These calculated values have been blurred a little, so none is exact

We ran approximate HSE06 on lanthanum in place of one hafnium atom paired with a magnesium atom occupying a hafnium site in monoclinic HfO2 (remark: the host may rearrange around La_Hf–Mg_Hf(0)) and found that its binding energy (positive if they attract) (La_Hf(0) + Mg_Hf(0) → La_Hf–Mg_Hf(0)) is 1.4 eV.
When a nearest-neighbor pair of oxygen in place of one carbon atom and nitrogen substituting for carbon in β-SiC is calculated with approximate HSE06, the E(+3/+2) − E_VBM is 0.97 eV.
When a single O vacancy and a single P atom replacing Si side by side in zircon-type ZrSiO4 is calculated with approximate HSE06, the charge-neutral pair binding energy is 2.11 eV.
When Ga occupying one Hf site as a nearest neighbour of an interstitial H atom in Hf0.5Zr0.5O2 in hafnia's polar orthorhombic form, with Hf and Zr in alternate (001) planes is calculated with approximate HSE06, the neutral-state association energy is 4.83 eV.
We ran approximate HSE06 on a complex of Cl substituting for O and Sc at a site normally held by Zr at nearest-neighbour separation in baddeleyite (ZrO2) and found that its E(+2/0) − E_VBM is 0.77 eV.
We ran approximate HSE06 on the first-neighbour pair formed by the Ti-on-Al substitution and the H interstitial in alpha-Al2O3 [R-3c] and found that its transition level above valence band (+2/+1) is 3.51 eV.
When the nearest-neighbour pair of N substituting for O and the As-on-Si substitution in low quartz (SiO2) is calculated with approximate HSE06 (remark: the host may rearrange around As_Si–N_O(-2)), the complex binding energy with E_F at the conduction band's bottom is -0.34 eV.
We ran approximate HSE06 on the 1NN complex of the O_i defect with the Bi-on-Si substitution in diamond cubic Si and found that its neutral binding energy is -0.18 eV.